{"compound": "ScPt on InAlAs2(001)", "method": "ML-r2SCAN", "interface energy [J/m²]": 0.36}